Surrogate-model predictions

We ran ML-estimated HSE06 on a complex of a vacancy on the Zn site and interstitial Li in zinc-blende ZnTe and found that its charge-neutral pair binding energy is 2.58 eV. We ran ML-HSE06 on Mo on the Ga sublattice and interstitial O on neighbouring sites in β-Ga2O3 and found that its binding energy at E_F = the conduction band's bottom is 0.81 eV.